Machine-learning estimates, not calculations

[ML-estimated HSE06] In2O3 [Ia-3], migration of interstitial W, bixbyite, charge +2: migration barrier = 1.74 eV
[surrogate r2SCAN] LiTaO3 [R3c], sulfur migration by the vacancy mechanism, rhombohedral, on O's site, paired with a vacancy of O, charge +2: migration barrier = 2.05 eV
[ML-predicted r2SCAN] WSe2 [P63/mmc], diffusing Hf interstitials [+4], bulk 2H: migration barrier = 1.6 eV
[estimated r2SCAN] TiC [Fm-3m], W migration by the vacancy mechanism, rock-salt, on Ti's site, paired with a vacancy of Ti: diffusion barrier = 4.91 eV
[ML-HSE06] ZnTe [F-43m], vacancy-mediated S_Te (V_Te partner) with charge +2, zinc-blende: long-range migration barrier = 1.42 eV
[ML-HSE06] zinc-blende BAs, Ti_i, q = +3: long-range migration barrier = 2.6 eV
[ML-estimated r2SCAN] Mo [Im-3m], selenium migration by the vacancy mechanism, bcc, on Mo's site, paired with a vacancy of Mo: migration energy = 1.63 eV
[ML-HSE06] GeO2, +3 state of I substituting O and migrating via a O vacancy, α-quartz: migration enthalpy = 2.97 eV
[estimated HSE06] C [Fd-3m], S migration by the vacancy mechanism, diamond-cubic, on C's site, paired with a vacancy of C, charge -2: activation energy for migration = 7.56 eV
[surrogate HSE06] bixbyite Y2O3, Na(Y) diffusing via V(Y) in the -5 charge state: migration barrier = 2.3 eV
[ML-r2SCAN] CdTe, Si on the Te site paired with a Te vacancy, q = +2, zinc-blende: long-range migration barrier = 1.1 eV
[surrogate r2SCAN] SiC, vacancy-assisted Nb on Si sites (with V_Si) in charge state -1, 3C: activation energy for migration = 4.52 eV
[surrogate r2SCAN] cuprite Cu2O, interstitial N in the +3 charge state: energy barrier for diffusion (excluding formation) = 1.04 eV
[ML-r2SCAN] crystalline InGaZnO4, with Ga and Zn ordered in rows, Co atom at an interstitial site in the +3 charge state: rate-limiting migration barrier = 1.44 eV
[ML-predicted HSE06] TiO2, Fe on interstitial sites in charge state +1, rutile: energy barrier for diffusion (excluding formation) = 0.65 eV
[surrogate r2SCAN] θ-Al2O3, Cd atom at an interstitial site, q = 0: migration barrier = 0.51 eV
[surrogate r2SCAN] BN [F-43m], Ge atom at an interstitial site in the +2 charge state, zinc-blende: hopping barrier for long-range diffusion = 2.64 eV
[ML-predicted r2SCAN] rock-salt TiN, Mo_N-V_N pair: rate-limiting migration barrier = 4.15 eV
[estimated r2SCAN] HfO2 [P21/c], interstitial Cr with charge 0, monoclinic: migration energy = 2.65 eV
[ML-r2SCAN] Si [Fd-3m], interstitially diffusing La [+1], diamond-cubic: activation energy for migration = 1.33 eV
[ML-estimated r2SCAN] ZrO2 [P42/nmc], Al atom at an interstitial site in charge state +1, tetragonal: rate-limiting migration barrier = 1.74 eV
[estimated r2SCAN] Sc2O3 [Ia-3], S atom at an interstitial site [+2], bixbyite: hopping barrier for long-range diffusion = 1.59 eV
[surrogate r2SCAN] MgO, mobile interstitial Na, q = +1, rock-salt: rate-limiting migration barrier = 1.02 eV
[ML-HSE06] La2O3, Cd_La–V_La complex with charge -3, hexagonal: migration barrier = 1.55 eV